Please note that all values here are machine-learned estimates of the indicated method's results, not actual calculations or measurements. Some random noise has been added.

In ML-predicted HSE, the binding energy (positive if they attract) (between neutral defects) associated with Na on the Hf site adjacent to a H interstitial in ferroelectric orthorhombic hafnium oxide is about 5.4 eV.
Our ML-predicted r²SCAN estimate of the dopant segregation energy for RhSn (relaxed from COD 1538742) on silicon(111) with Sn occupying one Si site at the interface (remark: an idealized interface) is -0.8 eV.
The ML-predicted HSE number for the binding energy (positive if they attract) (between neutral defects) of the Ti–H complex (Ti_i–H_N) in hexagonal boron nitride is 3.8 eV.
ML-predicted HSE puts the pairing energy (positive if bound) for neutral pair from neutral constituents for a pair made of bismuth at the hafnium position and sulfur at the oxygen position in hafnium silicate (HfSiO₄) (I4₁/amd) at about 0.3 eV.
The entry for the MgAs3V complex in diamond cubic Si (Fd-3m) records the ML-predicted HSE cluster binding energy (isolated neutral vacancy and dopants minus the neutral cluster) as 7.82 eV.
The short answer is that the ML-predicted HSE neutral-interstitial binding energy for the complex formed when the H_i defect joins a single Ga4V defect in diamond-cubic Ge (Fd-3m) is 1.86 eV.
Going by ML-predicted r2SCAN+rVV10, the relaxed separation work for palladium(111) on osmium dioxide (110) with an amount of O equivalent to 0.70 ML between them (remark: this method has passed no lab check, and failed one on pairs that react) should be 2.4 J/m^2.
For P(O)–Hf(i) in hexagonal lanthanum oxide (P-3m1), we find the ML-predicted HSE pair binding energy (energy cost of separating the pair) for neutral pair from neutral constituents to be 4.0 eV.
If ML-predicted r²SCAN is used for Ge at a site normally held by Si where niobium dihydride (relaxed from COD 9009022) meets silicon(110) (remark: an idealized interface), the resulting bulk-to-interface transfer energy (dopant energy at the best interface site minus that in the semiconductor) is about 0.0 eV.
System: substitutional C placed at the TaNi2 (relaxed from COD 1522278)-on-silicon(111) interface (remark: an idealized interface); functional: ML-predicted r²SCAN; interface segregation energy: -0.7 eV.
The short answer is that the ML-predicted r²SCAN interface segregation energy for Mg on a host lattice site in the interfacial region of Cr3Ga/silicon(100) (remark: an idealized interface) is about -2.88 eV.
The ML-predicted HSE result for the binding energy (positive if they attract) (between neutral defects) of the Bi-Be pair (BiO–BeSi) in alpha-quartz SiO2 (P3221, no. 154) is 5.9 eV.
Using ML-predicted r²SCAN, we find that the interfacial work of separation (both surfaces relaxed, impurity retained by the one that binds it more strongly) for palladium(111) on niobium pentoxide (111) with 3/4 ML of F trapped beneath the film (remark: not checked against measurements) is 0.87 J/m^2.
